{"formula": "intermetallic TiAgAu4", "sg": "P4/mmm", "xc": "ML-r2SCAN", "vF,rms [×10⁵ m/s]": 5.95}
{"formula": "BiHf7Si7BO32", "sg": "P-42m", "xc": "ML-r2SCAN+rVV10 shifted to the HSE06 gap", "index of refraction at 589 nm": 2.01}